According to ML-r2SCAN meta-GGA, the (010) surface of Ca3Nb2O8 [Cmce] (from the bulk band edges) has a VBM depth below vacuum of 7.3 eV. According to ML-HSE06 hybrid DFT, the (11-2) surface of C2H7O8PSr [No. 14] (from the bulk band edges) has a VBM depth below vacuum of 8.0 eV. At the ML-HSE06 hybrid DFT level, the (01-12) surface of Bi9P2NO12 [No. 164] (from the bulk band edges) shows a VBM depth below vacuum of 4.9 eV. At the ML-HSE06 hybrid DFT level, the (11-2) surface of BiIn2AlS6 [No. 12] (from the bulk band edges) shows a VBM depth below vacuum of 6.7 eV.